Estimated by a model fitted to DFT

Zr(0001) on SiC(11−20) (4H structure); estimated r²SCAN+rVV10 (remark: this method failed its lab check); separation work 4.15 J/m²
Cu6Sn5(100)/zirconium monotelluride (10-11); estimated r²SCAN+rVV10; ideal work of separation (W_sep) 2.05 J/m²
silicon(100)/gallium arsenide (100); estimated r²SCAN+rVV10; ideal work of separation (W_sep) 1.84 J/m²
barium tungstate (001)/orthorhombic strontium zirconate (101); estimated r²SCAN+rVV10; ideal work of separation (W_sep) 1.34 J/m²
zirconium nitride (100)/zirconium disulfide (0001); estimated r²SCAN+rVV10 (remark: this method failed a lab check: work of separation); ideal work of separation (W_sep) 1.59 J/m²
F-43m YNiBi(110) on Pnma CaSnO3(001); estimated r²SCAN+rVV10; ideal work of separation (W_sep) 1.91 J/m²
silver thiophosphate (100)/thallium iodide (001); estimated r²SCAN+rVV10; ideal work of separation (W_sep) 0.49 J/m²
PtSn2(111)/gold(100); estimated r²SCAN+rVV10; ideal work of separation (W_sep) 1.77 J/m²
potassium hexachloropalladate(IV) (111)/strontium fluoride (111); estimated r²SCAN+rVV10; ideal work of separation (W_sep) 0.42 J/m²
lead(II) oxide (100)/Sr4P2O(101); estimated r²SCAN+rVV10; ideal work of separation (W_sep) 0.55 J/m²
silver(111) coating on calcium tungstate (112); estimated r²SCAN+rVV10 (remark: this method failed a lab check: a work of adhesion's change between two substrates); separation work 0.58 J/m²
erbium(10-11)/Rb2CaH4(001); estimated r²SCAN+rVV10 (remark: this method failed a lab check: work of separation); ideal work of separation (W_sep) 0.63 J/m²
Pnma Ru2Si(100) on Fm-3m SrO(100); estimated r²SCAN+rVV10 (remark: this method failed a lab check: work of separation); ideal work of separation (W_sep) 1.7 J/m²
I4/m XeIF7(001) on R-3m BaTiF6(10-10); estimated r²SCAN+rVV10; ideal work of separation (W_sep) 0.24 J/m²
Pm-3m NbO(100) on F-43m GaSb(100); estimated r²SCAN+rVV10 (remark: this method failed a lab check: work of separation); ideal work of separation (W_sep) 2.51 J/m²
TaIr3(111)/B13C2(0001); estimated r²SCAN+rVV10; ideal work of separation (W_sep) 5.59 J/m²
tungsten(110) coating on baddeleyite-type zirconia(−111); estimated r²SCAN+rVV10 (remark: this method failed a lab check: a work of adhesion's change between two substrates); separation work 1.83 J/m²
yttrium dodecaboride (110)/Nb5Ge3(110); estimated r²SCAN+rVV10; ideal work of separation (W_sep) 4.9 J/m²
tantalum nitride (10-11) (P-6m2)/tin telluride (111); estimated r²SCAN+rVV10 (remark: this method failed a lab check: work of separation); ideal work of separation (W_sep) 2.5 J/m²
nickel disilicide (111)/KAs(010); estimated r²SCAN+rVV10 (remark: this method failed a lab check: work of separation); ideal work of separation (W_sep) 0.47 J/m²
Ta2Se(001)/barium selenide (100); estimated r²SCAN+rVV10 (remark: this method failed a lab check: work of separation); ideal work of separation (W_sep) 0.44 J/m²
P6/mmm ZrB2(10-11) on P42/mnm RuO2(100); estimated r²SCAN+rVV10; ideal work of separation (W_sep) 4.28 J/m²
ZrRh3(111)/magnesium(0001); estimated r²SCAN+rVV10; ideal work of separation (W_sep) 2.96 J/m²
I-42m Cu2CdGeTe4(103) on Pnnm RuAs2(010); estimated r²SCAN+rVV10; ideal work of separation (W_sep) 0.99 J/m²